ML-DFT (r2SCAN) gives Ba₃La₈Y₄Ni₆P₆ in Pbcm a V/N of 25.4 Å3/atom.